These calculated values have been blurred a little, so none is exact

approximate HSE06 predicts that a complex of Si at a Hf site and Ti replacing a Hf atom in HfO2 (space group Pca21) (remark: Si_Hf–Ti_Hf(-4) may not be converged) has an association energy for Si_Hf(-2) + Ti_Hf(-2) → Si_Hf–Ti_Hf(-4) of -0.72 eV. approximate HSE06 gives the first-neighbour pair formed by one H atom in an interstitial position and the H_i defect in baddeleyite (ZrO2) a binding energy (positive if they attract) (H_i(+1) + H_i(+1) → H_i–H_i(+2)) of -0.68 eV. approximate HSE06 predicts that substitutional Ti on the Al site adjacent to C substituting for O in α-Al2O3 has a binding energy (positive if they attract) (C_O(-1) + Ti_Al(+1) → C_O–Ti_Al(0)) of 2.13 eV. approximate HSE06 gives Li substituting for Ga and P on the N sublattice side by side in wurtzite GaN (remark: Li_Ga–P_N(+4) can rearrange into a lower defect; Li_Ga–P_N(+4) has rearranged away from the named sites; Li_Ga–P_N can rearrange into a lower defect) a binding energy when E_F lies at the valence band's top of 4.35 eV. approximate HSE06 predicts that a nearest-neighbor pair of scandium replacing a hafnium atom and scandium on the hafnium site in HfZrO4 (space group Pc) (an ordered alloy) (remark: the host may rearrange around Sc_Hf–Sc_Hf(+1)) has a ε(+1/0) − E_V of -0.06 eV. approximate HSE06 predicts that N on C's site next to interstitial H in 4H-SiC has a binding energy of the +2 complex of -0.38 eV. approximate HSE06 gives a complex of a single C atom replacing O and Cl at a site normally held by O at nearest-neighbour separation in β-Ga2O3 (space group C2/m) (remark: C_O–Cl_O(+5) may not be converged; the host may rearrange around C_O–Cl_O(+5); C_O(+5) may not be converged) a binding energy when E_F lies at the host's own trapped hole's level of -1.81 eV. approximate HSE06 predicts that Mg on the Si sublattice directly beside the P-on-Si substitution in alpha-quartz SiO2 (space group P3221) (remark: the host may rearrange around Mg_Si–P_Si(+1); the host may rearrange around Mg_Si(0)) has a pair binding energy at total charge +1 of 1.13 eV.